Properties predicted by machine learning for possibly hypothetical materials (not calculations)

Cs2NaNiF6 (C2/m), (10-1) surface, from the bulk band edges / ML-r2SCAN+U / ionization potential 6.20 eV
rubidium beryllium phosphate(010) (Pmc2_1, no. 26), from the bulk band edges / ML-DFT-r2SCAN / ionization potential 6.23 eV
CaNd2ZrN4(113) (Fmm2, no. 42), from the bulk band edges / ML-DFT-r2SCAN (remark: 4f levels left out) / ionization potential 3.05 eV
NaAl5Zr2O12(010) (Pbam, no. 55), from the bulk band edges / ML-DFT-HSE06 / ionization potential 6.87 eV
barium antimonate(210) (P4/mcc, no. 124), from the bulk band edges / ML-DFT-HSE06 / ionization potential 7.87 eV
AgRhTeO6 (C2/c), (112) surface, from the bulk band edges / ML-DFT-r2SCAN / ionization potential 6.46 eV
ordered Ba0.5Sr0.5MgTaN3(0001) (P-3m1, no. 164), from the bulk band edges / ML-DFT-HSE06 / ionization potential 2.26 eV
KAgSeO4 (P31c), (10-10) surface, from the bulk band edges / ML-DFT-HSE06 / ionization potential 6.90 eV
C6H6N4NiS2(102) (P2_12_12_1, no. 19), from the bulk band edges / ML-DFT-HSE06 / ionization potential 6.46 eV
ZnMg4Os2H13 (P63/mmc), (20-21) surface, from the bulk band edges / ML-DFT-r2SCAN / ionization potential 5.09 eV
copper manganese tin selenide(101) (I-42m, no. 121), from the bulk band edges / ML-DFT-r2SCAN / ionization potential 5.30 eV
Sr4CuO2(O2)3(31-1) (Cc, no. 9), from the bulk band edges / ML-r2SCAN+U / ionization potential 4.79 eV
SrPtTeO6 (P312), (11-22) surface, from the bulk band edges / ML-DFT-HSE06 / ionization potential 7.43 eV
Ni2Mo3O12(11-1) (C2/c, no. 15), from the bulk band edges / ML-DFT-HSE06 / ionization potential 9.12 eV
Y3AgSiSe7(0001) (P6_3, no. 173), from the bulk band edges / ML-DFT-r2SCAN / ionization potential 5.72 eV
Rh2WO6 (P-31m), (10-11) surface, from the bulk band edges / ML-DFT-r2SCAN / ionization potential 5.93 eV